Estimates for ideal, clean interfaces

ML-estimated r²SCAN+rVV10 gives Pb(001) on Ti-ended Ti2SC(0001) (211 MAX structure) (remark: this method has passed no lab check, and failed one on pairs that react) a separation work of 2.48 J/m².

ML-estimated r²SCAN+rVV10 gives P63/mmc Ti3AlC2(0001) on Im-3m Na(110) an ideal work of separation (W_sep) of 1.29 J/m².

ML-estimated r²SCAN+rVV10 predicts that P21/m Ir4Si5(001) on I4/mcm AgAuF4(100) (remark: this method failed a lab check: work of separation) has an ideal work of separation (W_sep) of 3.82 J/m².

ML-estimated r²SCAN+rVV10 predicts that P63/mmc K3Sb(10-10) grown on P21/c Ba2TiO4(010) has an ideal work of separation (W_sep) of 0.76 J/m².

ML-estimated r²SCAN+rVV10 predicts that R32 Ni3S2(10-11) grown on F-43m BN(100) (remark: this method failed a lab check: work of separation) has an ideal work of separation (W_sep) of 1.3 J/m².

ML-estimated r²SCAN+rVV10 gives P63/mmc Ho(10-11) grown on Pnma Cr3C(001) an ideal work of separation (W_sep) of 3.85 J/m².

ML-estimated r²SCAN+rVV10 gives Pmmn Ag3Sn(100) on Fm-3m Rb2PtCl6(111) (remark: this method failed a lab check: work of separation) an ideal work of separation (W_sep) of 0.46 J/m².

ML-estimated r²SCAN+rVV10 predicts that P-3m1 Sm2O2Se(01-11) on Pnma LaScO3(100) has an ideal work of separation (W_sep) of 1.2 J/m².

ML-estimated r²SCAN+rVV10 predicts that P-6m2 WC(10-11) grown on P63/mmc WB2(0001) has an ideal work of separation (W_sep) of 5.69 J/m².

ML-estimated r²SCAN+rVV10 gives Fm-3m Mg2Sn(111) grown on R-3m RbLuSe2(0001) an ideal work of separation (W_sep) of 0.22 J/m².

ML-estimated r²SCAN+rVV10 predicts that Cmcm TiSi2(010) grown on Cmc21 Cs2S3(010) (remark: this method failed a lab check: work of separation) has an ideal work of separation (W_sep) of 1.04 J/m².

ML-estimated r²SCAN+rVV10 gives P-6m2 TaN(10-10) grown on Fm-3m LiF(100) (remark: this method failed a lab check: work of separation) an ideal work of separation (W_sep) of 1.01 J/m².